# Properties predicted by machine learning for known or invented materials (not simulated directly)

With ML-r2SCAN+rVV10, we obtain for amorphous Ni43Ti31Zr26 oxide (remark: a learned potential made the glass) a mass per unit volume of 5.04 g/cm3. Calculations on a RhSn/Ga<sub>2</sub>AsP (110) Schottky contact with ML-r2SCAN with HSE06 band edges (remark: this method failed a lab check) yield a Schottky barrier to the conduction band of 1.16 eV. Calculations on Cu and As on each other's sites in Zr4CuAs [P4/mcc] (charge: 0) with ML-DFT (r2SCAN) yield an E<sub>f</sub> (close antisite pair) of 0.70 eV. With ML-r2SCAN+rVV10, we obtain for glassy 62.1SiO<sub>2</sub>·20Nb<sub>2</sub>O<sub>5</sub>·10.3Sc<sub>2</sub>O<sub>3</sub>·7.6Ta<sub>2</sub>O<sub>5</sub> (remark: a learned potential made the glass) a mass per unit volume of 3.69 g/cm3. With ML-hybrid DFT (HSE06), we obtain for ordered SrZr<sub>0.5</sub>Hf<sub>0.5</sub>SiO<sub>5</sub> [P2<sub>1</sub>/c, #14] an ε<sub>s</sub> of 15.0. Calculations on glassy 40.5La<sub>2</sub>O<sub>3</sub>·41.3BaO·18.3B<sub>2</sub>O<sub>3</sub> with ML-r2SCAN+rVV10 (remark: a learned potential made the glass) yield a mass per unit volume of 5.47 g/cm3. Calculations on the β-Al<sub>1.25</sub>In<sub>0.5</sub>Ga<sub>0.25</sub>O<sub>3</sub>–β-AlIn<sub>0.5</sub>Ga<sub>0.5</sub>O<sub>3</sub> heterointerface, coherently strained to (001)-oriented β-Al<sub>0.25</sub>Ga<sub>1.75</sub>O<sub>3</sub> with an ML model of a dielectric-dependent hybrid+SOC (remark: this method failed a lab check) yield a barrier height for electrons going from the first layer to the second layer of -0.32 eV. With ML-DFT (r2SCAN), we obtain for non-crystalline Ni<sub>87</sub>Pd<sub>13</sub> (remark: a learned potential made the glass) a formation energy per atom of 0.17 eV/atom.